monoclinic BaPb₃S₄ (space group Pm) by ML-HSE06, on the structure from r²SCAN -> electronic contribution to the relative permittivity at the HSE06 level 8.5
orthorhombic TbCoSi₂ (space group Cmcm) by ML-r2SCAN -> modulus of elasticity in shear 67 GPa
orthorhombic Cr₈PaSn₇GeAs₇O₄₈ (space group Cmm2) by ML-r²SCAN+U -> hole effective mass m_h* 7.1 m0
monoclinic Nb₂Ru₃Mn (110) surface (space group C2/m) by ML-r2SCAN -> WF 4.13 eV
Y(0001) on Li-ended LiAlO2(101) (γ-LiAlO2 structure) by ML-r²SCAN+rVV10 (remark: this method failed a lab check) -> work of separation (WoS) 1.31 J m-2
monoclinic Eu₂Os₃B₅ (space group C2) by ML-r2SCAN -> formation energy -0.44 eV per atom
monoclinic TlK₂GdCr₂O₈ (space group C2) by ML-r²SCAN+U -> conduction-band effective mass 5.2 m0
amorphous Si66Bi34 by ML-r2SCAN (remark: a learned potential made the glass) -> mass density ρ_m 5.36 g/cm3
orthorhombic ordered CdSe₀.₂₅S₀.₇₅ (space group Pmn2₁) by ML-r²SCAN+rVV10 -> isotope-pure κ_ph at T = 300 K, averaged over directions (BTE, r2SCAN) 6.6 W m-1 K-1
Al (111) coating on X1 oxyorthosilicate-structured La₂SiO₅ (1̄01) by ML-r²SCAN+rVV10 (remark: this method failed a lab check) -> work of separation (WoS) 0.93 J m-2
1L GaS on a Cr (110) electrode by ML-r²SCAN+rVV10 with HSE06 band edges (remark: this method failed a lab check) -> n-SBH 0.86 eV
triclinic C₁₀H₁₀Br₂Cu₂N₂ (space group P1̄) by ML-r²SCAN+rVV10 -> hole effective mass m_h* 8.1 m0